Neural-network predictions for real and hypothetical materials (not first-principles results).

With ML-HSE, we obtain for BaAs₄WO₉ [P1̄] a magnetization M of 0.000 μ_B/atom.
With ML-r²SCAN, we obtain for SrNi₂Ga₅ [Immm] an elastic constant C13 of 40 GPa.
With ML-r2SCAN+U+rVV10, we obtain for NiH₁₀N₈O₁₂ [P1̄] a Pugh's ratio B/G of 2.09.
With ML-r2SCAN+rVV10 shifted to the HSE06 gap, we obtain for LaTeI [P4/nmm] a photon energy at which the direct absorption coefficient reaches 10 μm⁻¹ of 2.85 eV.
With ML-r2SCAN+rVV10 shifted to the HSE06 gap, we obtain for MgGaAlBrSe₃ [Cm] a n(0) of 2.30.
Calculations on ordered Hf₀.₅Ti₀.₅Cu₂ [Cmmm] with ML-r²SCAN yield a ρ × λ (best axis) of 19.0 ×10⁻¹⁶ Ω m².
Calculations on Mg2NbO3Sb3 [Cc] with ML-r²SCAN yield an E_form (SOC) of -1.72 eV per atom.
With ML-r²SCAN, we obtain for Bi₂TeSeO₉ [C222₁] an intensity of the strongest infrared line of 1499 km/mol.
Calculations on TaNi₆ [I4/mmm] with ML-r²SCAN yield a lowest bare plasma energy over all polarisations of 2.87 eV.
With ML-r²SCAN, we obtain for HfNb₁₄Sb [P4/mmm] an absorptive part of the interband relative permittivity at 1 eV of 48.5.
With ML-r²SCAN, we obtain for KPd6Se2 [R-3m] an absorptive part of the interband relative permittivity at 2 eV of 14.4.
Calculations on Cr₇Ge [Im3̄m] with ML-r²SCAN yield a logarithmic derivative of the magnetic moment with respect to volume of 1.63.